Predictions of a model fitted to DFT for materials that may not exist (not calculations)

When Sb4IrH8 (P-62m, #189) is calculated with ML-r2SCAN, the shear modulus is 9 GPa. We ran ML-HSE06 on K2Cd3C2O9 (P1) and found that its estimated band gap is 3.5 eV. When a dilute Mg solute in Cu (Fm-3m) is calculated with ML-r2SCAN, the heat of solution from its element is 0.1 eV. When a β-Ga2O3/β-AlGa0.75In0.25O3 heterostructure, (010) orientation, at the in-plane lattice constant of β-Al0.25In0.25Ga1.5O3 is calculated with an ML model of a dielectric-dependent hybrid+SOC (remark: this method failed a lab check), the hole barrier from the first layer into the second is 0.1 eV. When MoMg3N4(1-21) surface (P-1, #2) is calculated with ML-PBEsol, the surface energy is 1.0 J/m2. When Sn5V6 (Ibam, #72) is calculated with ML-r2SCAN, the estimated band gap is 0.0 eV. We ran an ML model of a dielectric-dependent hybrid+SOC on β-Al1.25Ga0.75O3/β-Al0.75In0.25GaO3 on β-Ga2O3(−201) (remark: this method failed a lab check) and found that its electron barrier from the first layer into the second is -0.5 eV. When RuGa2(111) grown on SiO2(001) [I-42d] is calculated with ML-r²SCAN+rVV10 (remark: this method failed a lab check), the work of separation is 1.8 J/m². When C16H18Cl2N2OZn (P-1) is calculated with ML-r²SCAN+rVV10, the mean electron mass is 8 m_e. When R-3m TlSbTe2(0001) on I-42d SiO2(110) is calculated with ML-r²SCAN+rVV10 with HSE06 band edges, the valence offset (film less substrate) is 4.6 eV. When fluorine vacancy migration in ThNaS2F (P21/m, #11) (ion charge: -1, path: the easiest) is calculated with ML-r²SCAN+rVV10 on a learned potential's paths, the migration barrier is 0.9 eV. We ran ML-r2SCAN on magnesium zirconium oxide glass (Mg0.65Zr0.35O1.35) (remark: a learned potential made the glass) and found that its static dielectric constant is 16. We ran ML-r²SCAN+rVV10 on AgLaSe2 (R-3m, #166) and found that its hole mass is 0.7 m_e. We ran ML-r2SCAN on Mg2Ca3MoS8 (R-3m) and found that its hole mass is 1.8 m_e. When Nb2HfO (C2/c, #15) is calculated with ML-r2SCAN, the energy of formation is -1.3 eV/atom. When the (10-10) surface of Ba3ZnSb2O9 (P63/mmc) is calculated with ML-r²SCAN+rVV10, the surface energy is 1.1 J/m2.